Neural-network predictions for real and hypothetical materials

Sc8C3O2 (C2/m), (221) surface by ML-DFT (r2SCAN) → specific surface energy 1.34 J/m2
GdSb3O9 (10-1) (P21/m), from the bulk band edges by ML-hybrid DFT (HSE06) → ionisation energy 8.25 eV
Pt2O3 (platinum sesquioxide) (Cm) by ML-DFT (r2SCAN) → predicted energy band gap 0.00 eV
ZrBa2PoO6 (Fm-3m) by ML-DFT (r2SCAN) → B_0 141 GPa
Na2ZrCl6 (sodium zirconium chloride) (P4mm) by ML-r2SCAN+rVV10 → predicted energy band gap 3.76 eV
amorphous Al–Si–Sr–O (21.1 at.% Al, 12.7 at.% Si, 4.6 at.% Sr and 61.6 at.% O) by ML-r2SCAN+rVV10 (remark: a learned potential made the glass) → Young's modulus E 92 GPa
Hg2Ge2AsP3 (001) (C2) by an ML model of the study of adsorption in HSE06 (starting from r2SCAN's structures) → E_ads of CO (HSE06) -0.31 eV
Cs2Mo2O7 (P-1) by ML-r2SCAN+rVV10 → predicted energy band gap 4.25 eV
CuIrLaCa (Amm2) by ML-DFT (r2SCAN) → predicted energy band gap 0.00 eV
TaS3 (10-1) [P21/m] contact to BaCl2 (001) [Pnma] by ML-r2SCAN+rVV10 with HSE06 band edges (remark: this method failed a lab check) → n-SBH 3.93 eV
PtTiB (P-3m1) by ML-DFT (r2SCAN) → predicted energy band gap 0.00 eV
HfNi7SbAs (P312) by ML-DFT (r2SCAN) → predicted energy band gap 0.00 eV
SnRh4Te12 (Im-3) by ML-r2SCAN, from the Fermi surface → average unscreened plasma frequency 2.42 eV
Ni27TaYO46 (101) (P-1) by ML-DFT (r2SCAN) → O adsorption energy (r2SCAN) 2.38 eV
Ag2Cd2Al4BaTe10 (P4/nbm) by ML-DFT (r2SCAN) → r2SCAN-calculated ε_inf 7.44
LuErH6 (P-6m2) by ML-DFT (r2SCAN) (remark: 4f levels left out) → predicted energy band gap 0.86 eV